Estimates, from a fitted model

For each compound: ML-estimated band gap [electron volts]; ML-estimated bulk modulus B [GPa]; ML-estimated polycrystalline shear modulus [GPa]
Nd3Y3MoO11 | 2.46 148 69
Er$_{0.49}$Lu$_{0.51}$VO$_4$ | 3.65 140 54
Sn$_{0.97}$Sb$_{0.03}$S | 1.10 32.9 19.9
BaYCuS3 | 2.41 58 31.9
Gd$_{0.9}$Dy$_{0.1}$H$_3$ | 2.51 77 48.2
O2 Sc1 Tl1 | 2.55 99 44.6
KLaSn$_{0.9}$Ge$_{0.1}$ | 0.48 27.4 15.4
Bi3 I1 In2 S7 | 1.56 36.1 18.7